{"compound": "Mg₄Sc₂CuGe", "space_group": "C2/m", "method": "ML-r2SCAN+rVV10", "bulk modulus [GPa]": 62}
{"compound": "Mo(110) on V-ended V2AlC(0001) (211 MAX structure)", "method": "ML-r2SCAN+rVV10", "remark": "this method failed a lab check", "work of separation [J/m²]": 5.66}
{"compound": "Y₂NF₃", "space_group": "P4₂/mcm", "method": "ML-HSE06", "estimated band gap [eV]": 3.68}
{"compound": "Ga3Hf on amorphous ZrO2 with 4.5 O/nm² between them", "method": "ML-r2SCAN", "remark": "a learned potential made the glass", "unrelaxed work of separation [J/m²]": 3.29}
{"compound": "SrIrGe2", "space_group": "Immm", "method": "ML-r2SCAN", "bulk modulus [GPa]": 90}
{"compound": "Ba₆Ta₄Cu₉Sn₃O₂₆", "space_group": "I4̄2m", "method": "ML-r2SCAN", "shear modulus [GPa]": 49}
{"compound": "zirconium silicate (100) with a germanium disulfide (001) overlayer", "method": "ML-r2SCAN+rVV10", "remark": "this method failed a lab check", "work of separation [J/m²]": 0.30}
{"compound": "Sc₃Ir₄Zn", "space_group": "P4/mmm", "system": "(001) surface plane", "method": "ML-RPBE", "adsorption energy of O by RPBE [eV]": -0.78}